Surrogate-model predictions

C on Zr's site next to interstitial H in monoclinic ZrO2 [P21/c] was studied in ML-predicted HSE06 (remark: shallow levels aren't counted), where its (2+/3+) CTL below the CBM equals 4.86 eV.

Within ML-predicted HSE06, interstitial F paired with Ca replacing B in cubic boron nitride (remark: shallow levels aren't counted) is found to have a (2-/-) CTL below the CBM of 3.19 eV.

Within ML-estimated HSE06, Zn on Al's site next to interstitial Mn in wurtzite AlN [P63mc] (remark: shallow levels aren't counted) is found to have a (-/0) CTL below the CBM of 1.63 eV.

O replacing P paired with C replacing P in zinc-blende gallium monophosphide was studied in surrogate HSE06 (remark: shallow levels aren't counted), where its (2-/-) CTL below the CBM equals 0.47 eV.

Zr replacing Si paired with Y replacing Si in β-trisilicon tetranitride [No. 176] was studied in ML-predicted HSE06 (remark: shallow levels aren't counted), where its (2-/-) CTL below the CBM equals 0.95 eV.

Within surrogate HSE06, Hf on Ga's site next to interstitial Be in wurtzite GaN [P63mc] (remark: shallow levels aren't counted) is found to have a (+/3+) CTL below the CBM of 0.36 eV.

Within estimated HSE06, Ta replacing Y paired with C replacing O in C-type yttrium sesquioxide (remark: shallow levels aren't counted) is found to have a (0/+) CTL below the CBM of 2.7 eV.

Interstitial Li paired with interstitial Cu in monoclinic hafnium(IV) oxide was studied in ML-estimated HSE06 (remark: shallow levels aren't counted), where its (3+/4+) CTL below the CBM equals 5.23 eV.

Li on Al's site next to interstitial Be in α-Al2O3 [R-3c] was studied in ML-HSE06 (remark: shallow levels aren't counted), where its (+/2+) CTL below the CBM equals 7.8 eV.

Ca replacing Be paired with C replacing Be in wurtzite beryllium monoxide was studied in ML-predicted HSE06 (remark: shallow levels aren't counted), where its (4-/2-) CTL below the CBM equals 1.11 eV.

N replacing O paired with La replacing Ge in α-quartz germanium(IV) oxide was studied in ML-HSE06 (remark: shallow levels aren't counted), where its (2-/-) CTL below the CBM equals 0.79 eV.

Within estimated HSE06, S replacing O paired with Ge replacing Sc in cubic scandium sesquioxide [No. 206] (remark: shallow levels aren't counted) is found to have a (3+/5+) CTL below the CBM of 4.7 eV.

Within ML-HSE06, Ga on Ti's site next to Na on Ti's site in rutile TiO2 [P42/mnm] (remark: shallow levels aren't counted) is found to have a (4-/2-) CTL below the CBM of 2.37 eV.

Ni on Ga's site next to Zn on Ga's site in zinc-blende GaAs [F-43m] was studied in estimated HSE06 (remark: shallow levels aren't counted), where its (-/0) CTL below the CBM equals 1.23 eV.

Within estimated HSE06, Pd replacing C paired with Ge replacing Si in 4H-carborundum (remark: shallow levels aren't counted) is found to have a (2-/-) CTL below the CBM of 0.33 eV.

P replacing O paired with Mg replacing Ga in indium gallium zinc oxide [No. 10] (an ordered alloy) was studied in surrogate HSE06 (remark: shallow levels aren't counted), where its (2-/-) CTL below the CBM equals 0.29 eV.